According to ML-r2SCAN+rVV10, Ru2SeS3 in R-3, rhombohedral has a cohesive energy of 4.81 eV per atom.

According to ML-DFT (r2SCAN), Ge3CrN5 in P2_1/m, monoclinic has a cohesive energy of 4.58 eV per atom.

According to ML-DFT (r2SCAN), NiCu15S16 in Fmmm has a cohesive energy of 3.71 eV per atom.

At the ML-DFT (r2SCAN) level, intermetallic Ta6Rh5Pt in Immm, orthorhombic shows a cohesive energy of 7.28 eV per atom.

At the ML-r2SCAN+rVV10 level, Ru2SeO3 in R-3, rhombohedral shows a cohesive energy of 4.86 eV per atom.

According to ML-DFT (r2SCAN), the copper tin sulfide CuSnS3 in C2/m, monoclinic has a cohesive energy of 3.53 eV per atom.

At the ML-DFT (r2SCAN) level, intermetallic Ir2Cu3 in R-3m, rhombohedral shows a cohesive energy of 5.12 eV per atom.

At the ML-DFT (r2SCAN) level, Mo2Pd4Cu3 in P-1 shows a cohesive energy of 4.46 eV per atom.

According to ML-DFT (r2SCAN), the actinium indium nitride AcInN2 in P3, trigonal has a cohesive energy of 4.65 eV per atom.

According to ML-DFT (r2SCAN), intermetallic CaPdPtAl2 in Imm2, orthorhombic has a cohesive energy of 4.74 eV per atom.

According to ML-DFT (r2SCAN), Ca9LaMg8NiRh2 in R-3, rhombohedral has a cohesive energy of 2.62 eV per atom.

According to ML-DFT (r2SCAN), intermetallic VRh2Au in P4/mmm, tetragonal has a cohesive energy of 4.99 eV per atom.

According to ML-r2SCAN+rVV10, Ti8V3Mo4Au in Fm-3m has a cohesive energy of 5.23 eV per atom.

At the ML-DFT (r2SCAN) level, Ti2SeO in R-3m shows a cohesive energy of 5.40 eV per atom.

At the ML-DFT (r2SCAN) level, the gallium tin oxide Ga2SnO2 in P-3m1, trigonal shows a cohesive energy of 4.16 eV per atom.

At the ML-r2SCAN+rVV10 level, ZnCdGa4Se4S4 in F-43m shows a cohesive energy of 3.52 eV per atom.

At the ML-DFT (r2SCAN) level, La3Co4As4O2 in I4/mmm, tetragonal shows a cohesive energy of 5.15 eV per atom.

At the ML-DFT (r2SCAN) level, BaIr2GaAs in P1 shows a cohesive energy of 5.08 eV per atom.

At the ML-DFT (r2SCAN) level, the calcium iron antimonide CaFeSb3 in Cmcm, orthorhombic shows a cohesive energy of 3.20 eV per atom.

According to ML-DFT (r2SCAN), the manganese palladium phosphide Mn3Pd20P6 in Fm-3m, cubic has a cohesive energy of 4.39 eV per atom.

According to ML-r2SCAN+rVV10, IrSbS in P2_13, cubic has a cohesive energy of 5.08 eV per atom.

At the ML-DFT (r2SCAN) level, intermetallic NbCoIr in Cmcm, orthorhombic shows a cohesive energy of 6.45 eV per atom.

At the ML-DFT (r2SCAN) level, YCaZr6 in P6/mmm shows a cohesive energy of 4.93 eV per atom.

At the ML-DFT (r2SCAN) level, V2Ag2C in P-3m1 shows a cohesive energy of 4.74 eV per atom.